Surrogate-model predictions

Within ML-predicted HSE06, a pair made of O at an interstitial site and a vacant N site in β-Si3N4 (space group P6_3/m) (remark: shallow levels aren't counted) is found to have a (-3/-1) level relative to the valence band maximum of 4.81 eV. Within surrogate HSE06, a pair made of K at an interstitial site and a N dopant on an O site in polar orthorhombic HfO2 (space group Pca2_1) (remark: shallow levels aren't counted) is found to have a (+4/+6) level relative to the valence band maximum of 0.94 eV. A pair made of N at an interstitial site and a Cl dopant on a S site in 2H-MoS2 (space group P6_3/mmc) was studied in ML-predicted HSE06 (remark: shallow levels aren't counted), where its (+1/+2) level relative to the valence band maximum equals 0.1 eV. Within estimated HSE06, Au on Si's site next to Ti on Si's site in 4H-SiC (space group P63mc) (remark: shallow levels aren't counted) is found to have a (-3/-2) level relative to the valence band maximum of 2.8 eV. Within estimated HSE06, a pair made of O at an interstitial site and a Li dopant on an Al site in wurtzite AlN (space group P6_3mc) (remark: shallow levels aren't counted) is found to have a (0/+1) level relative to the valence band maximum of 0.6 eV. Cd on In's site next to interstitial C in bixbyite In2O3 (space group Ia-3) was studied in ML-predicted HSE06 (remark: shallow levels aren't counted), where its (+1/+3) level relative to the valence band maximum equals 2.29 eV. Within surrogate HSE06, a pair made of Li at an interstitial site and a substitutional O atom in cubic C (space group Fd-3m) (remark: shallow levels aren't counted) is found to have a (-1/0) level relative to the valence band maximum of 3.36 eV. Within ML-estimated HSE06, a pair made of a Na dopant on a Cd site and an Ag dopant on a Cd site in zinc blende CdTe (space group F-43m) (remark: shallow levels aren't counted) is found to have a (-1/0) level relative to the valence band maximum of 0.09 eV. Interstitial Be next to interstitial N in diamond cubic Si (space group Fd-3m) was studied in ML-estimated HSE06 (remark: shallow levels aren't counted), where its (-1/+1) level relative to the valence band maximum equals 1.03 eV. Within ML-HSE06, a pair made of a Hf dopant on a Zr site and a Ca dopant on a Si site in zircon (ZrSiO4) (remark: shallow levels aren't counted) is found to have a (-1/0) level relative to the valence band maximum of 1.82 eV. In on Ge's site next to interstitial Ni in zinc-blende SiGe (space group F-43m) (an ordered alloy) was studied in estimated HSE06 (remark: shallow levels aren't counted), where its (0/+1) level relative to the valence band maximum equals 0.08 eV. Zr on B's site next to interstitial H in BN (space group F-43m) was studied in ML-predicted HSE06 (remark: shallow levels aren't counted), where its (0/+2) level relative to the valence band maximum equals 2.8 eV. Within ML-estimated HSE06, a pair made of an Y dopant on an In site and a P dopant on a Ga site in monoclinic InGaZnO4 (space group P2/m) (an ordered alloy) (remark: shallow levels aren't counted) is found to have a (0/+2) level relative to the valence band maximum of 2.89 eV. A pair made of an Y dopant on a Ga site and a Mo dopant on a Ga site in monoclinic Ga2O3 was studied in ML-HSE06 (remark: shallow levels aren't counted), where its (0/+1) level relative to the valence band maximum equals 3.14 eV. Se on As's site next to a vacancy of Ga in zinc-blende GaAs (space group F-43m) was studied in surrogate HSE06 (remark: shallow levels aren't counted), where its (-1/0) level relative to the valence band maximum equals 0.23 eV. Within estimated HSE06, Se on O's site next to Sr on Hf's site in HfZrO4 (space group Pc) (an ordered alloy) (remark: shallow levels aren't counted) is found to have a (+2/+4) level relative to the valence band maximum of 1.28 eV. A pair made of Li at an interstitial site and a Ti dopant on an Al site in alpha-Al2O3 (space group R-3c) was studied in ML-predicted HSE06 (remark: shallow levels aren't counted), where its (-2/0) level relative to the valence band maximum equals 7.86 eV. Within estimated HSE06, a pair made of F at an interstitial site and a vacant Ga site in cubic GaP (remark: shallow levels aren't counted) is found to have a (-2/-1) level relative to the valence band maximum of 0.92 eV. Within ML-HSE06, a pair made of a Ga dopant on a Sn site and an Ag dopant on a Sn site in cassiterite (SnO2) (remark: shallow levels aren't counted) is found to have a (0/+1) level relative to the valence band maximum of 0.3 eV. Within ML-estimated HSE06, a pair made of Li at an interstitial site and a Sb dopant on a Ga site in wurtzite GaN (space group P6_3mc) (remark: shallow levels aren't counted) is found to have a (+1/+3) level relative to the valence band maximum of 2.82 eV. A pair made of Li at an interstitial site and a Se dopant on an O site in monoclinic ZrO2 (space group P2_1/c) was studied in ML-predicted HSE06 (remark: shallow levels aren't counted), where its (+1/+3) level relative to the valence band maximum equals 1.56 eV. Within surrogate HSE06, a pair made of a Re dopant on a Ca site and a Na dopant on a Ca site in cubic CaF2 (remark: shallow levels aren't counted) is found to have a (+2/+3) level relative to the valence band maximum of 0.26 eV. A pair made of Cu at an interstitial site and a F dopant on an O site in α-quartz SiO2 was studied in surrogate HSE06 (remark: shallow levels aren't counted), where its (-2/0) level relative to the valence band maximum equals 7.12 eV. Within ML-HSE06, a pair made of a Sr dopant on an Y site and a Mo dopant on an Y site in bixbyite Y2O3 (remark: shallow levels aren't counted) is found to have a (0/+1) level relative to the valence band maximum of 2.81 eV. A pair made of a K dopant on a Si site and a Ga dopant on a Si site in sinoite (Si2N2O) was studied in surrogate HSE06 (remark: shallow levels aren't counted), where its (0/+1) level relative to the valence band maximum equals 0.67 eV. A pair made of a Ga dopant on a Sr site and a Ca dopant on a Sr site in tetragonal SrTiO3 (space group I4/mcm) was studied in estimated HSE06 (remark: shallow levels aren't counted), where its (-1/+1) level relative to the valence band maximum equals 3.2 eV. A pair made of H at an interstitial site and a Ca dopant on a W site in tungstenite (WS2) (space group P6_3/mmc) was studied in ML-HSE06 (remark: shallow levels aren't counted), where its (-1/0) level relative to the valence band maximum equals 0.19 eV. Within ML-HSE06, a pair made of a Si dopant on a Sb site and a Mg dopant on a Ga site in cubic GaSb (remark: shallow levels aren't counted) is found to have a (-2/-1) level relative to the valence band maximum of 0.2 eV. A pair made of a Lu dopant on a W site and a F dopant on a Se site in 2H-WSe2 (space group P6_3/mmc) was studied in ML-predicted HSE06 (remark: shallow levels aren't counted), where its (-1/0) level relative to the valence band maximum equals 0.37 eV. A pair made of a N dopant on an O site and an As dopant on an O site in periclase (MgO) was studied in ML-predicted HSE06 (remark: shallow levels aren't counted), where its (+1/+2) level relative to the valence band maximum equals 1.77 eV. A pair made of a vacant Hf site and a S dopant on an O site in hafnon (HfSiO4) was studied in ML-estimated HSE06 (remark: shallow levels aren't counted), where its (+2/+3) level relative to the valence band maximum equals 0.74 eV. Within estimated HSE06, P on O's site next to interstitial Na in rutile GeO2 (space group P42/mnm) (remark: shallow levels aren't counted) is found to have a (+4/+6) level relative to the valence band maximum of 0.64 eV.